Machine-learning estimates, not calculations

| Compound | Symmetry | System | Theory | Remark | Result |
|---|---|---|---|---|---|
| bixbyite indium oxide | - | Naᵢ-Oᵢ | surrogate HSE | - | binding energy (positive if they attract) (between neutral defects) 0.4 eV |
| m-zirconia | - | Ni_Zr-W_Zr | ML-HSE | - | binding energy (positive if they attract) (Ni_Zr(-3) + W_Zr(-1) → Ni_Zr–W_Zr(-4)) -0.1 eV |
| aluminum nitride | - | Y_Al-Beᵢ | estimated HSE | - | binding energy (positive if they attract) (between neutral defects) 0.46 eV |
| diamond-cubic carbon | - | vacancy-mediated titanium diffusion on the carbon sublattice, singly negative | ML-predicted r²SCAN | - | migration barrier 7.77 eV |
| beta-gallium oxide | C2/m | Fe_Ga-K_Ga | ML-estimated HSE | shallow levels aren't counted | transition level above valence band (+2/+1) 0.41 eV |
| rhombohedral lanthanum aluminate | - | Ca_La-Hf_Al | ML-estimated HSE | - | binding energy (positive if they attract) (Ca_La(+1) + Hf_Al(+1) → Ca_La–Hf_Al(+2)) 0.06 eV |
| α-quartz silica | - | As_Si-Cd_Si | estimated HSE | - | binding energy (positive if they attract) (between neutral defects) 4.3 eV |
| indium phosphide | - | V_P-Kᵢ | estimated HSE | - | binding energy (positive if they attract) (between neutral defects) 1.14 eV |
| hexagonal lanthanum oxide | P3̄m1 | V_La-Coᵢ | surrogate HSE | - | binding energy (positive if they attract) (v_La(-3) + Co_i(+1) → v_La–Co_i(-2)) 1.49 eV |
| wurtzite GaN | P63mc | Mg on Ga's site next to Na on Ga's site | ML-HSE | - | binding energy (positive if they attract) (Mg_Ga(0) + Na_Ga(+1) → Mg_Ga–Na_Ga(+1)) 0.82 eV |
| fluorite CeO2 | - | Fe on Ce's site next to interstitial Na | ML-HSE | shallow levels aren't counted | transition level below conduction band (+2/+1) 2.62 eV |
| rutile (titanium dioxide) | - | F_O-Niᵢ | surrogate HSE | - | binding energy (positive if they attract) (between neutral defects) 0.11 eV |
| ZnTe | F-43m | F migration by the vacancy mechanism, zinc-blende, on Te's site, paired with a vacancy of Te, charge -1 | ML-estimated r²SCAN | - | migration barrier 2.06 eV |
| θ-alumina | - | As_O-V_Al | surrogate HSE | - | binding energy (positive if they attract) (As_O(0) + v_Al(-3) → As_O–v_Al(-3)) 1.25 eV |
| 3C-silicon carbide | - | cobalt interstitial migration, singly positive | estimated r²SCAN | - | migration barrier 2.69 eV |
| h-boron nitride | - | Ge_B-V_N | ML-HSE | - | binding energy (positive if they attract) (Ge_B(-1) + v_N(0) → Ge_B–v_N(-1)) 4.25 eV |